Learned estimates of DFT results for possibly hypothetical materials (not simulated directly).

Calculations on amorphous Sb$_{38}$As$_{10}$Te$_{35}$S$_{17}$ with ML-r²SCAN (remark: a learned potential made the glass) yield a static dielectric constant of 38.6.

Calculations on the In$_{3}$Co$_{2}$Ru (0001) surface (space group P-31c, No. 163) with ML-r²SCAN yield an electron work function of 4.38 eV.

Calculations on the (0001) surface of Zr2ScSi2PRu3 (space group R3m) with ML-r²SCAN yield an electron work function of 3.38 eV.

Calculations on a dilute In solute in face-centered cubic Pt with ML-r²SCAN yield an enthalpy of solution from the pure element of -1.69 eV.

With ML-r²SCAN, we obtain for Ba$_{2}$Pt$_{2}$Ge (space group Immm, No. 71) an unscreened plasma frequency of 3.57 eV.

Calculations on amorphous Ta$_{14}$As$_{13}$Te$_{73}$ with an ML model of a learned potential yield a volumetric mass density of 5.64 g/cc.

With ML-r²SCAN+rVV10, we obtain for ordered Cs$_{2}$Mg$_{1.5}$Zn$_{1.5}$Ge$_{2}$S$_{8}$ (space group P-1, No. 2) (at 300 K) a κ$_{L}$ (isotopically pure) of 0.68 W/m·K.

With ML-PBEsol + SOC, we obtain for CaZn$_{2}$Sn$_{2}$ (space group P4/nmm, No. 129) a ρ(300 K) of 21.6 μΩ cm.